Estimates, from a fitted model

compound | ML-estimated band gap [electron volts]
Tl₀.₉In₀.₈Sn₀.₁Se₂: 1.7
MoSe₀.₆Te₁.₄: 1.1
LiBi(PSe₃)₂: 1.3
Ni₀.₇₂Cr₀.₂₈TeO₄ (No. 13): 2.5
Lu₀.₈₆Yb₀.₁₄VO₄: 3.8
In0.5Cr0.5Ag1.75Sb5.75Se11: 0.80
InSe₀.₀₁S₀.₉₉: 1.9
Rb₂BaAs₄O₁₂: 4.6
Li2Cd3Mo2W2O14: 2.4
AgCl15: 2.4
TiSeF: 1.4
Ca₀.₄Ge₀.₆S (No. 225): 1.9
SeF₄ (selenium tetrafluoride): 5.9
Hg₀.₈₅Mg₀.₁₅Se: 0.57
ZrS₀.₁₆O₁.₈₄: 4.4
Mo0.82W0.18S0.46Se1.54: 1.7
KSb₃P₂S₁₀: 2.2
BaZn₂N₂: 1.4
Fd-3m Nb2Hg2O7: 2.9
ZrNbN₃: 1.6
Cd₂Te₂O₆.₇₉Se₀.₂₁: 3.7
InLaCu₀.₉₅Li₀.₀₅S₃.₅: 2.0
Au₂SnTe₃: 0.19
KP₃O₈: 7.6